Estimates for ideal, clean interfaces

{"compound": "Cr(110)/Si3N4(0001) (α-silicon nitride type) stack", "method": "ML-estimated r2SCAN+rVV10", "remark": "this method failed its lab check", "ideal work of separation [J m⁻²]": 3.16}
{"compound": "Pt2B(0001)/Cu3Al(100)", "method": "ML-estimated r2SCAN+rVV10", "ideal work of separation [J m⁻²]": 4.09}
{"compound": "Pd3Sn(100)/GdScO3(001)", "method": "ML-estimated r2SCAN+rVV10", "remark": "this method failed a lab check: work of separation", "ideal work of separation [J m⁻²]": 1.85}
{"compound": "OsAl2(001)/MgO2H2(0001)", "method": "ML-estimated r2SCAN+rVV10", "ideal work of separation [J m⁻²]": 0.33}
{"compound": "Fm-3m TiC(100) on Pnnm RuAs2(101)", "method": "ML-estimated r2SCAN+rVV10", "remark": "this method failed a lab check: work of separation", "ideal work of separation [J m⁻²]": 2.69}
{"compound": "Th(111)/NbRu(101)", "method": "ML-estimated r2SCAN+rVV10", "ideal work of separation [J m⁻²]": 3.43}
{"compound": "MoB(001)/BaAg2(121)", "method": "ML-estimated r2SCAN+rVV10", "ideal work of separation [J m⁻²]": 1.96}
{"compound": "Fm-3m Ag(110) on R-3m YOF(0001)", "method": "ML-estimated r2SCAN+rVV10", "remark": "this method failed a lab check: work of separation", "ideal work of separation [J m⁻²]": 0.46}
{"compound": "Mg4Nb2O9(0001)/Sc2O2S(0001)", "method": "ML-estimated r2SCAN+rVV10", "ideal work of separation [J m⁻²]": 0.68}
{"compound": "NiGe(001)/Pt(110)", "method": "ML-estimated r2SCAN+rVV10", "ideal work of separation [J m⁻²]": 3.95}
{"compound": "CoSi(111)/Ti8C5(0001)", "method": "ML-estimated r2SCAN+rVV10", "ideal work of separation [J m⁻²]": 5.04}
{"compound": "bcc W(100)/ZrCoBi(110)", "method": "ML-estimated r2SCAN+rVV10", "remark": "this method failed a lab check: work of separation", "ideal work of separation [J m⁻²]": 3.65}
{"compound": "TiN(100)/Ba2PdF6(100)", "method": "ML-estimated r2SCAN+rVV10", "remark": "this method failed a lab check: work of separation", "ideal work of separation [J m⁻²]": 1.49}
{"compound": "FeNi3(100)/Mo3Ge(100)", "method": "ML-estimated r2SCAN+rVV10", "ideal work of separation [J m⁻²]": 4.94}
{"compound": "P21/c Ca3WO6(001) on C2/m AlNbO4(001)", "method": "ML-estimated r2SCAN+rVV10", "ideal work of separation [J m⁻²]": 1.33}
{"compound": "GaF3(10-14)/Al4C3(0001)", "method": "ML-estimated r2SCAN+rVV10", "ideal work of separation [J m⁻²]": 0.69}
{"compound": "Ba5Sb4(100)/MgSb2O6(100)", "method": "ML-estimated r2SCAN+rVV10", "ideal work of separation [J m⁻²]": 1.57}
{"compound": "VB2(10-12)/Ni3C(10-14)", "method": "ML-estimated r2SCAN+rVV10", "ideal work of separation [J m⁻²]": 4.63}
{"compound": "P21/m Ta2Se3(10-1) on Cmce KO(010)", "method": "ML-estimated r2SCAN+rVV10", "remark": "this method failed a lab check: work of separation", "ideal work of separation [J m⁻²]": 0.39}
{"compound": "YZn(100)/ZnSiO3(110)", "method": "ML-estimated r2SCAN+rVV10", "remark": "this method failed a lab check: work of separation", "ideal work of separation [J m⁻²]": 2.39}
{"compound": "CaGeN2(110)/Cd2GeAs4(001)", "method": "ML-estimated r2SCAN+rVV10", "ideal work of separation [J m⁻²]": 0.92}
{"compound": "Fddd Ag2SeO4(001) on P42/ncm AuI(001)", "method": "ML-estimated r2SCAN+rVV10", "ideal work of separation [J m⁻²]": 0.3}
{"compound": "Pb(100)/AgLaOS(001)", "method": "ML-estimated r2SCAN+rVV10", "remark": "this method failed a lab check: work of separation", "ideal work of separation [J m⁻²]": 1.17}
{"compound": "Sb2Te(0001)/ZrSiSe(001)", "method": "ML-estimated r2SCAN+rVV10", "ideal work of separation [J m⁻²]": 0.32}
{"compound": "P2/c InTaO4(010) on Pca21 ZrO2(100)", "method": "ML-estimated r2SCAN+rVV10", "ideal work of separation [J m⁻²]": 2.67}
{"compound": "Pt(111)/Co2B(101)", "method": "ML-estimated r2SCAN+rVV10", "ideal work of separation [J m⁻²]": 4.75}
{"compound": "P6/mmm YB2(10-11) on Fm-3m ScN(100)", "method": "ML-estimated r2SCAN+rVV10", "remark": "this method failed a lab check: work of separation", "ideal work of separation [J m⁻²]": 1.49}
{"compound": "Ag2F(10-10)/monoclinic MoO2(100)", "method": "ML-estimated r2SCAN+rVV10", "ideal work of separation [J m⁻²]": 1.58}
{"compound": "Co2FeAl(100)/cubic TaN(100)", "method": "ML-estimated r2SCAN+rVV10", "ideal work of separation [J m⁻²]": 3.05}
{"compound": "Fe2B(211)/V(100)", "method": "ML-estimated r2SCAN+rVV10", "ideal work of separation [J m⁻²]": 4.81}
{"compound": "Sc3InN(110)/Ru5Si3(110)", "method": "ML-estimated r2SCAN+rVV10", "ideal work of separation [J m⁻²]": 3.27}
{"compound": "ZnSe(100)/KMgF3(110)", "method": "ML-estimated r2SCAN+rVV10", "ideal work of separation [J m⁻²]": 0.46}